| formula | symmetry | method | remark | result |
|---|---|---|---|---|
| LiUCl4 | P4/mmm | ML-r2SCAN+rVV10 shifted to the HSE06 gap | - | zero-frequency electronic refractive index 1.86 |
| amorphous Si79Al21 oxynitride with 58% N | - | ML-r2SCAN+rVV10 | a learned potential made the glass | mean bond length ⟨d⟩ 1.732 angstrom |
| HfSe3(001)/KDyS2(0001) heterojunction, lattice match 3 | - | ML-r2SCAN+rVV10 with HSE06 band edges | 4f levels left out | CBO (HfSe3 relative to KDyS2) -2.68 eV |
| SnNb(PO4)3 | R3c | ML-r²SCAN | - | phonon free energy Fph(100 K) 92.7 meV/atom |
| Rb2RaPaS4 | P2/m | ML-r2SCAN+rVV10 shifted to the HSE06 gap | - | ideal solar cell efficiency η (thickness L = 0.5 μm, direct absorption) 8.1 % |
| Tl2WBr2Cl4 | I4/m | ML-r2SCAN+U+rVV10 | - | me* in the ab plane 2.64 m_e |
| Rb3Pu5Tl2Cl25 | C2/c | ML-r2SCAN+rVV10 shifted to the HSE06 gap | - | static electronic birefringence 0.086 |
| RuPdSb | F-43m | ML-r²SCAN | - | imaginary part of the interband dielectric function at 1 eV 27.7 |